Surrogate-model predictions

CsCl-type YbIn(110)/cubic YIr2(111); ML-predicted r2SCAN+rVV10; work of interfacial separation 2.9 J/m²
cubic AuZn(110)/tetragonal CoPt(100); ML-predicted r2SCAN+rVV10; work of interfacial separation 3.25 J/m²
tetragonal Zr2Ni(110)/cubic SnTe(100); ML-predicted r2SCAN+rVV10 (remark: this method failed a lab check: work of separation); work of interfacial separation 2.55 J/m²
Fm-3m Pd(110) on P4/mmm MnAl(001); ML-predicted r2SCAN+rVV10; work of interfacial separation 4.79 J/m²
rock-salt NdTe(100)/anti-ThCr2Si2-type Gd2BiO2(001); ML-predicted r2SCAN+rVV10; work of interfacial separation 1.72 J/m²
Cm ScAl3N4(010) [wurtzite (11-20)] on Fm-3m Rb2Se(111); ML-predicted r2SCAN+rVV10; work of interfacial separation 0.53 J/m²
F-43m GaP(111)A on Fm-3m PbSe(111); ML-predicted r2SCAN+rVV10; work of interfacial separation 0.67 J/m²
tetragonal Ta2Ni(211)/MAX-phase Ti2AlN(0001); ML-predicted r2SCAN+rVV10; work of interfacial separation 5 J/m²
hexagonal VB2(10-12)/orthorhombic GeSe(100); ML-predicted r2SCAN+rVV10 (remark: this method failed a lab check: work of separation); work of interfacial separation 2.02 J/m²
Fm-3m InTe(111) on P21/m PbTi3O7(001); ML-predicted r2SCAN+rVV10 (remark: this method failed a lab check: work of separation); work of interfacial separation 0.58 J/m²
cubic FeRh(110)/orthorhombic ZrTe5(010); ML-predicted r2SCAN+rVV10; work of interfacial separation 1.19 J/m²
Pnma Cr3C(011) on Fd-3m SrPd2(100); ML-predicted r2SCAN+rVV10; work of interfacial separation 2.95 J/m²
cubic SrTl(111)/perovskite Ti3AlC(111); ML-predicted r2SCAN+rVV10; work of interfacial separation 2.36 J/m²
Ca(001) on VSi-ended V3Si(001) (A15 structure); ML-predicted r2SCAN+rVV10 (remark: this method has passed no lab check, and failed one on pairs that react); work of separation (WoS) 2.29 J/m²
Cmcm Zr3AlN(001) on Ibam SiSe2(110); ML-predicted r2SCAN+rVV10 (remark: this method failed a lab check: work of separation); work of interfacial separation 1.81 J/m²
Pb(001) on CaF2(110) (fluorite structure); ML-predicted r2SCAN+rVV10 (remark: this method failed a lab check: a work of adhesion's change between two substrates); work of separation (WoS) 0.3 J/m²
B20 PdGa(100)/bcc Na(111); ML-predicted r2SCAN+rVV10; work of interfacial separation 1.36 J/m²
P6/mmm NbAu2(11-20) on P6/mmm YSi2(10-11); ML-predicted r2SCAN+rVV10; work of interfacial separation 2.65 J/m²
rhombohedral PdCoO2(01-15)/cubic Co2MnGa(100); ML-predicted r2SCAN+rVV10; work of interfacial separation 3.88 J/m²
cubic Ir(111)/tetragonal CuInSe2(110); ML-predicted r2SCAN+rVV10 (remark: this method failed a lab check: work of separation); work of interfacial separation 1.95 J/m²
P63/mmc Be(0001) on Fm-3m TaN(100); ML-predicted r2SCAN+rVV10; work of interfacial separation 2.63 J/m²
α2-Ti3Al(10-10)/ilmenite-type CaSnO3(01-12); ML-predicted r2SCAN+rVV10 (remark: this method failed a lab check: work of separation); work of interfacial separation 2.97 J/m²
rhombohedral La2GeI2(0001)/cubic BaO(100); ML-predicted r2SCAN+rVV10; work of interfacial separation 0.31 J/m²
orthorhombic Mo2C(111)/wolframite InNbO4(11-1); ML-predicted r2SCAN+rVV10 (remark: this method failed a lab check: work of separation); work of interfacial separation 2.35 J/m²